Crystal, Space group, System, Method, Remark, Result
ThMg4Ag, F-43m, (311) surface, an ML model of the study of adsorption in HSE06+D4 (starting from r2SCAN's structures), -, E_ads of OH (HSE06+D4) -2.36 eV
SiGe (100) with a Ni overlayer, -, -, ML-r2SCAN, -, specific interfacial energy -0.77 J m-2
Pt5Cu7, C222, -, ML-PBEsol, -, shear modulus 68 GPa
orthorhombic Cu3Sn (001) on monoclinic Al2Ge2O7 (100), -, -, ML-r2SCAN+rVV10 with HSE06 band edges, this method failed a lab check, electron injection barrier 1.96 eV
MgHfF6, Fm-3m, (100) surface, ML-r2SCAN, -, E_vac − E_VBM 10.20 eV
Tl2O(SeO4), C2/m, -, ML-r2SCAN, without LO-TO splitting, maximum zone-center phonon frequency (no LO-TO splitting) 892 cm⁻¹
La2NiZn4 (101), "P-4m2, no. 115", -, ML-r2SCAN, -, surface energy σ 1.03 J m-2
LaSiO3, "Pnma, no. 62", "La diffusion via vacancies, ion charge: 3, path: the easiest", ML-r2SCAN+U on a learned potential's paths, -, diffusion energy barrier 3.05 eV